* LaPd₃P (No. 129): ML-r2SCAN bulk modulus 134 GPa
* Li₆CaMg₄In (No. 123): ML-r2SCAN formation energy -0.13 eV atom⁻¹
* CaCuP2O7 (P-1), (001) surface, from the bulk band edges: ML-r2SCAN+U ionization potential 7.44 eV
* Y₅Am₈V₂N₁₆ (No. 166): ML-r2SCAN bulk modulus 156 GPa
* defect chalcopyrite zinc indium telluride, Zn diffusing interstitially, ion charge: 2, path: the easiest: ML-r2SCAN+rVV10 on a learned potential's paths activation barrier for hopping 0.92 eV
* NbTc on amorphous Al2O3: ML-r2SCAN (remark: a learned potential made the glass) W_sep (unrelaxed) 2.56 J/m^2
* TaIr₃/InAlAs₂(110) metal-semiconductor junction: ML-r2SCAN with HSE06 band edges (remark: this method failed a lab check) Schottky barrier height for electrons 0.49 eV
* La₂PtGa₇ (No. 115), (112) slab: ML-r2SCAN workfunction 3.92 eV
* Y2Sb2Ga3 (C2/m): ML-r2SCAN unscreened plasma frequency 3.50 eV
* Tl₂ReO₅ (No. 143): ML-r2SCAN static k value 13.6
* tantalum (No. 194), dilute Sr impurity: ML-r2SCAN heat of solution ΔH_sol from the pure element 4.23 eV
* Ru(0001) on MgWO4(−111) (wolframite structure): ML-r2SCAN+rVV10 with HSE06 band edges Schottky barrier height for electrons 1.04 eV